Surrogate-model predictions for materials that may not exist (not simulated directly):

We ran ML-r2SCAN+rVV10 on W23Sn3Bi3 (P4mm) and found that its shear modulus of elasticity is 66 GPa.

We ran ML-DFT-r2SCAN on GaPtNiMn (F-43m) and found that its Drude plasma frequency is 6.72 eV.

When amorphous Si82Fe10Zr8 oxynitride with 66% N is calculated with ML-r2SCAN+rVV10 (remark: a learned potential made the glass), the formation energy is -1.63 eV atom⁻¹.

We ran ML-r2SCAN+rVV10 on the Zn2Be2TeSe3(30-1) surface (C2) and found that its E_surf is 0.56 J/m2.

We ran ML-DFT-r2SCAN on the Zr27HfTe26(100) surface (Amm2) and found that its workfunction is 3.68 eV.

We ran ML-r2SCAN with HSE06's shift on BO0.846N0.436 glass (remark: a learned potential made the glass; this method failed a lab check) and found that its predicted Tauc gap energy ET is 5.45 eV.

When the (0001) surface of MgZr12Al3 (P-6m2) is calculated with ML-DFT-r2SCAN, the E_surf is 1.71 J/m2.

We ran ML-r2SCAN+rVV10 with HSE06 band edges on W(110) on GeO2(110) (rutile structure) and found that its n-type Schottky barrier height is 0.77 eV.